Ti3Pd5 on AlGaSb2(001) by ML-r2SCAN => interface energy E_int 0.17 J/m2
Re(0001)/PdSi(011) by ML-r²SCAN+rVV10 (remark: this method failed a lab check) => work of separation 3.60 J/m2
Ga2Se2SrTe2 (011) in Cccm by an ML model of the study of adsorption in HSE06+D4 (starting from r²SCAN+rVV10's structures) => HSE06+D4 adsorption energy of oxygen 1.20 eV
AgMg3Sn2Zr2 in P4/nmm by ML-r²SCAN, from the Fermi surface => mean plasma energy ħω_p 3.63 eV
crystalline Cu on amorphous HfSiO4 with 2 O/nm² between them by ML-r2SCAN (remark: a learned potential made the glass; this method failed a lab check) => effective metal work function 5.27 eV
amorphous Be0.7Al0.3O1.15 on Si by ML-r²SCAN with hybrid band edges (remark: a learned potential made the glass; this method failed a lab check) => electron barrier height 2.30 eV
CrBr2Cl in Immm by ML-r²SCAN+rVV10 => conduction-band effective mass 1.87 m0
AuRbS2Zn in Cmme by ML-r2SCAN => r2SCAN high-frequency relative permittivity 4.94
ZrTi2Pt3 in P4/mmm by ML-r2SCAN => ωp 4.88 eV
K3BAs2 in C2/c, Mg on As's site by ML-r²SCAN+rVV10 with HSE06 band edges (remark: further charges may be stable) => acceptor ionization energy (0/1-) 1.47 eV
CsLaSe2 in R-3m by ML-GW (G0W0@r²SCAN) => predicted bandgap energy 3.65 eV
SbPO4 (antimony phosphate) in I41/amd, V_O[0], O-rich by ML-r2SCAN => formation enthalpy 4.07 eV